Estimates, from a fitted model

# ML-estimated thermal conductivity κ [W/(m K)]; ML-estimated melting point [kelvin]; ML-estimated formation enthalpy [eV atom⁻¹]
KLa7W2Se3O26, 1.98 1654 -2.73
CeZn2Ag, 14.4 1087 -0.32
Cu3NbS2.9Se1.1, 2.95 1359 -0.68
Cu3NbS3.82Se0.18 (P-43m, no. 215), 3.58 1392 -0.71
BaPdO3, 3.78 1567 -1.72
GaOCl (gallium oxychloride), 6.4 1004 -1.89
BBrO, 4.61 446 -1.68
La3Nd2Ta3O15, 1.58 2279 -3.58
Y0.06Al0.94N, 12.5 2404 -1.63
Sm2Ge2O7 (samarium pyrogermanate), 2.56 1765 -2.91
SbPS2Cl6, 0.75 363 -0.71
Y2ZnGe2 (P4/mbm, no. 127), 14.9 1799 -0.81
InCrSiSe, 3.76 1121 -0.32
Nd6Ge8O25, 2.91 1687 -2.77
AlP0.92As0.08, 28.2 2220 -0.80
Pr3MnGe5, 3.16 1454 -0.78
Ca0.85Sr0.15F2, 4.51 1520 -4.24
Pb0.95Cd0.05O1.968, 7.7 1312 -0.95
Cd(MgAs)2, 1.98 1377 -0.56
Sr3Ti2Tl2SiO10, 1.13 1428 -2.93
YBrO, 3.88 1657 -3.31
Zn2I2S3Se, 1.23 801 -0.49
Ca0.11Zn0.89O, 7.3 1891 -1.94
Rb2SiAs2 (Cmcm, no. 63), 1.34 1027 -0.54
CeOLuSe2, 1.50 1955 -2.76
InC, 29.5 1185 0.60